Q: What does ML-hybrid DFT (HSE06) give for La2Y3Pa5O20 (space group C2/m)?
A: The static εr is 23.

Task: estimate the ML-hybrid DFT (HSE06) result for monoclinic indium sulfide (In2S5) (space group Cc, monoclinic).
Answer: predicted band-gap energy 2.1 eV

Task: estimate the ML-hybrid DFT (HSE06) result for Nb on Hf's site in Sr3HfGe2O9 (space group P-3m1) (remark: further charges may be stable).
Answer: (0/-1) thermodynamic transition level above the valence band edge 4.2 eV

Task: estimate the ML-DFT (r2SCAN) result for monoclinic magnesium niobium oxide (Mg3NbO5) (space group C2/m, monoclinic).
Answer: electron band mass 3 m0

Q: What does ML-DFT (r2SCAN) give for Mg3MoN4 (space group I-42m)?
A: The formation energy from the elements is -0.9 eV/atom.

Task: estimate the ML-r2SCAN+U result for trigonal YCr(PO4)2 (space group P-3m1, trigonal).
Answer: predicted band-gap energy 3.4 eV

Q: What does ML-DFT (r2SCAN) give for Li3MgBe2As3 (space group P-6m2)?
A: The bulk modulus is 60 GPa.

Task: estimate the ML-r2SCAN with HSE06's shift result for amorphous Ge32S28Se40 (remark: a learned potential made the glass; this method failed a lab check).
Answer: predicted E_Tauc 1.8 eV